Output of a DFT surrogate for known or invented materials (not calculations)

ML-r2SCAN+rVV10 with HSE06 band edges run on KI(110) with an InGaN2(100) [wurtzite (11-20)] overlayer, coincidence cell 2 finished: hole barrier from InGaN2 into KI = 1.05 eV
ML-r2SCAN+rVV10 with HSE06 band edges run on MgGeN2(010) with a Na2Te(110) overlayer finished: hole barrier from Na2Te into MgGeN2 = 0.95 eV
ML-r2SCAN+rVV10 with HSE06 band edges run on CdZnTe2(100) [zincblende (110)] with an ε-GaSe(0001) overlayer finished: hole barrier from GaSe into CdZnTe2 = -0.17 eV
ML-r2SCAN+rVV10 with HSE06 band edges run on Sr3V2O8(01-12) with a PbBr2(100) overlayer, coincidence cell 2 finished: hole barrier from PbBr2 into Sr3V2O8 = 0.75 eV
ML-r2SCAN+rVV10 with HSE06 band edges run on hexagonal MoS2(0001) with a Ba2ZnSb2(010) overlayer finished: hole barrier from Ba2ZnSb2 into MoS2 = 1.17 eV
ML-r2SCAN+rVV10 with HSE06 band edges run on F-43m CdS(110) on P4/nmm NaMgAs(101) finished: hole barrier from CdS into NaMgAs = -1.23 eV
ML-r2SCAN+rVV10 with HSE06 band edges run on CuInS2(103) with a SrZrN2(10-14) overlayer finished: hole barrier from SrZrN2 into CuInS2 = 0.06 eV
ML-r2SCAN+rVV10 with HSE06 band edges run on LaInO3(100) with a TlInS2(0001) overlayer finished: hole barrier from TlInS2 into LaInO3 = 2.45 eV
ML-r2SCAN+rVV10 with HSE06 band edges run on La2Zr2O7(110) with a SrZn2P2(0001) overlayer finished: hole barrier from SrZn2P2 into La2Zr2O7 = 3.15 eV
ML-r2SCAN+rVV10 with HSE06 band edges run on rhombohedral Al2O3(01-12) with a CoAsS(120) overlayer, coincidence cell 2 finished: hole barrier from CoAsS into Al2O3 = 2.62 eV
ML-r2SCAN+rVV10 with HSE06 band edges run on rhombohedral Al2O3(0001) with a NaCl(100) overlayer finished: hole barrier from NaCl into Al2O3 = -0.28 eV
ML-r2SCAN+rVV10 with HSE06 band edges run on PbI2(0001) [4H polytype] with a Bi4Ge3O12(100) overlayer finished: hole barrier from Bi4Ge3O12 into PbI2 = -1.32 eV
ML-r2SCAN+rVV10 with HSE06 band edges run on monoclinic Ga2O3(100) with a NaI(100) overlayer finished: hole barrier from NaI into Ga2O3 = 1.97 eV
ML-r2SCAN+rVV10 with HSE06 band edges run on Pmc21 AlInN2(110) [wurtzite (10-10)] on I41/amd NbBO4(110) finished: hole barrier from AlInN2 into NbBO4 = 2.23 eV
ML-r2SCAN+rVV10 with HSE06 band edges run on P63mc InN(11-20) on F-43m ErAuSn(100) (remark: 4f levels left out) finished: hole barrier from InN into ErAuSn = -1.59 eV
ML-r2SCAN+rVV10 with HSE06 band edges run on NaHF2(11-20) with an Ag3AsS4(110) overlayer, coincidence cell 3 finished: hole barrier from Ag3AsS4 into NaHF2 = 4.10 eV
ML-r2SCAN+rVV10 with HSE06 band edges run on Au2O3(010) with a ScF3(110) overlayer finished: hole barrier from ScF3 into Au2O3 = -3.13 eV
ML-r2SCAN+rVV10 with HSE06 band edges run on Ta3N5(001) with a PdS2(001) overlayer finished: hole barrier from PdS2 into Ta3N5 = -0.08 eV
ML-r2SCAN+rVV10 with HSE06 band edges run on Fm-3m LiI(110) on R-3m Ba3As2O8(0001) finished: hole barrier from LiI into Ba3As2O8 = 1.41 eV
ML-r2SCAN+rVV10 with HSE06 band edges run on K2O(111) with a Sr3P2O8(0001) overlayer finished: hole barrier from Sr3P2O8 into K2O = -1.95 eV
ML-r2SCAN+rVV10 with HSE06 band edges run on P-1 Te3SeO8(001) on Pm-3m SrZrO3(110) finished: hole barrier from Te3SeO8 into SrZrO3 = 0.03 eV
ML-r2SCAN+rVV10 with HSE06 band edges run on TlBiS2(0001) with a WSe2(0001) overlayer finished: hole barrier from WSe2 into TlBiS2 = -0.76 eV
ML-r2SCAN+rVV10 with HSE06 band edges run on WSe2(0001) with a Zn3Mo2O9(001) overlayer finished: hole barrier from Zn3Mo2O9 into WSe2 = -2.06 eV
ML-r2SCAN+rVV10 with HSE06 band edges run on RbNdS2(10-14) with a CaTe(100) overlayer (remark: 4f levels left out) finished: hole barrier from CaTe into RbNdS2 = 1.30 eV